{"compound": "InScN2", "space_group": "Pna21", "method": "ML-r2SCAN meta-GGA", "effective hole mass [mₑ]": 1.9}
{"compound": "K2MnP2S6", "space_group": "P21/c", "method": "ML-r2SCAN+rVV10", "effective hole mass [mₑ]": 7}
{"compound": "Mn4Sb2O9", "space_group": "C2/c", "method": "ML-r2SCAN+rVV10", "effective hole mass [mₑ]": 7}
{"compound": "RbBeSbTe3", "space_group": "P21/m", "method": "ML-r2SCAN+rVV10", "effective hole mass [mₑ]": 0.6}
{"compound": "Cs2NaAsCl6", "space_group": "Fm-3m", "method": "ML-r2SCAN+rVV10", "effective hole mass [mₑ]": 2.4}
{"compound": "TeO2Br2", "space_group": "Pnma", "method": "ML-r2SCAN meta-GGA", "effective hole mass [mₑ]": 2.0}
{"compound": "AlICl", "space_group": "I4/mmm", "method": "ML-r2SCAN+rVV10", "effective hole mass [mₑ]": 1.5}
{"compound": "Sr7Ir4O19", "space_group": "P-1", "method": "ML-r2SCAN meta-GGA", "effective hole mass [mₑ]": 11}
{"compound": "CsY3F10", "space_group": "Fm-3m", "method": "ML-r2SCAN meta-GGA", "effective hole mass [mₑ]": 9}
{"compound": "Tl2CeGa2Se6", "space_group": "Pbca", "method": "ML-r2SCAN+rVV10", "effective hole mass [mₑ]": 1.6}
{"compound": "Ba2MnNb2O8", "space_group": "C2/c", "method": "ML-r2SCAN+U", "effective hole mass [mₑ]": 21}
{"compound": "Ag2SeNpO6", "space_group": "C2/m", "method": "ML-r2SCAN meta-GGA", "effective hole mass [mₑ]": 5}
{"compound": "CsRb2NaH4Cl8", "space_group": "P-1", "method": "ML-r2SCAN+rVV10", "effective hole mass [mₑ]": 7}
{"compound": "PbMoO4", "space_group": "P-1", "method": "ML-r2SCAN+U", "effective hole mass [mₑ]": 1.9}
{"compound": "Cs2Ni3F8", "space_group": "Cmcm", "method": "ML-r2SCAN+U+rVV10", "effective hole mass [mₑ]": 13}
{"compound": "Er5H5Se3S2O5", "space_group": "Pnma", "method": "ML-r2SCAN+rVV10", "effective hole mass [mₑ]": 1.0}
{"compound": "Pb3P2O2S6", "space_group": "C2/m", "method": "an ML model of a calculation of effective masses (r2SCAN on HSE06's structure, without spin-orbit coupling)", "average hole effective mass [mₑ]": 1.1}
{"compound": "CaAl2HfO6", "space_group": "R3", "method": "ML-r2SCAN meta-GGA", "effective hole mass [mₑ]": 4}
{"compound": "CaSn3O4", "space_group": "P-62c", "method": "ML-r2SCAN meta-GGA", "effective hole mass [mₑ]": 1.0}
{"compound": "LaWN3", "space_group": "P1", "method": "ML-r2SCAN meta-GGA", "effective hole mass [mₑ]": 1.3}
{"compound": "LaInOSe2", "space_group": "P4/nmm", "method": "ML-r2SCAN meta-GGA", "effective hole mass [mₑ]": 1.1}
{"compound": "C13H13NOS", "space_group": "P21", "method": "ML-r2SCAN+rVV10", "effective hole mass [mₑ]": 8}
{"compound": "Sr2YWO6", "space_group": "P21/c", "method": "ML-r2SCAN+U", "effective hole mass [mₑ]": 5}
{"compound": "YSb2O4Cl", "space_group": "Pnnm", "method": "ML-r2SCAN meta-GGA", "effective hole mass [mₑ]": 1.3}
{"compound": "Ca2CrNbO6", "space_group": "C2/m", "method": "ML-r2SCAN+U", "effective hole mass [mₑ]": 5}
{"compound": "BeSiAs2", "space_group": "Pmc21", "system": "carriers: holes", "method": "ML-HSE06 with spin-orbit coupling where it matters, averaged at 300 K, over all directions", "HSE06 mean hole effective mass mh* [mₑ]": 0.3}
{"compound": "Cs3LaSc2S6", "space_group": "C2/m", "method": "ML-r2SCAN+rVV10", "effective hole mass [mₑ]": 1.1}
{"compound": "TlV3GaPbF13", "space_group": "P31m", "method": "ML-r2SCAN+rVV10, averaged at 300 K", "average hole effective mass [mₑ]": 19}
{"compound": "ScThHBr6", "space_group": "P1", "method": "ML-r2SCAN+rVV10", "effective hole mass [mₑ]": 4}
{"compound": "Cs3Nd3Ru2O14", "space_group": "Pnma", "method": "ML-r2SCAN meta-GGA", "effective hole mass [mₑ]": 8}
{"compound": "KCrUO6(NO3)", "space_group": "P21/c", "method": "ML-r2SCAN meta-GGA", "effective hole mass [mₑ]": 13}
{"compound": "MgTi4CuSn2As6O27", "space_group": "P-1", "method": "ML-r2SCAN+U", "effective hole mass [mₑ]": 20}